BaLaSiN3 [Cmce], (001) surface by an ML model of the study of adsorption in HSE06 (starting from r2SCAN's structures) -> energy of adsorption of CO from the Heyd–Scuseria–Ernzerhof (HSE06) functional -1.32 eV
BaRhSb [P213], (100) surface by ML-RPBE -> E_ads(O) from RPBE -0.42 eV
CsBO2 [Pnma], (101)-oriented surface by ML-RPBE -> E_ads(Cl) from RPBE 0.48 eV
Hf2Ti2C3 [C2/m], (001) surface by an ML model of the study of adsorption in HSE06+D4 (starting from r2SCAN's structures) -> nitrogen adsorption energy E_ads at the HSE06-D4 level -2.90 eV
FeNb2Na2Ge3O12 [C2/m], (111)-oriented surface by an ML model of the study of adsorption in HSE06+D4 (starting from r2SCAN's structures) -> E_ads of H2O (HSE06+D4) -1.02 eV
TiZrScLiTe6 [P312], (0001)-oriented surface by an ML model of the study of adsorption in HSE06 (starting from r2SCAN's structures) -> O adsorption energy (HSE06) 1.13 eV
Sc4Ce4As3Se6 [Immm], (001)-oriented surface by ML-RPBE -> DFT-RPBE CO adsorption energy -0.58 eV
AlVNb2 [Fm-3m], (111)-oriented surface by ML-r²SCAN -> E_ads(H) from r2SCAN -1.02 eV
Sc2OSe2 [P4/nmm], (001)-oriented surface by ML-RPBE -> E_ads(O) from RPBE 1.76 eV
TaNiPd4Cl4 [Cmmm], (110) surface by ML-RPBE -> E_ads(O) from RPBE 1.44 eV
V3Cr3C [Fd-3m], (331) surface by ML-RPBE -> E_ads(N) from RPBE -2.51 eV
La2Si4Ag3Au3 [C2/m], (11-1)-oriented surface by ML-RPBE -> DFT-RPBE OOH adsorption energy 2.46 eV
K3SbS4 [Cmc21], (110)-oriented surface by ML-r²SCAN -> COOH adsorption energy (r2SCAN) 0.05 eV
Cr17Se15 [Pm-3m], (211)-oriented surface by ML-r²SCAN -> CH3 adsorption energy (r2SCAN) 0.43 eV
AlB [P63/mmc], (10-12)-oriented surface by an ML model of the study of adsorption in HSE06 (starting from r2SCAN+rVV10's structures) -> S adsorption energy (HSE06) -1.93 eV
YV2Al20 [Fd-3m], (111) surface by ML-RPBE -> E_ads(O) from RPBE -1.77 eV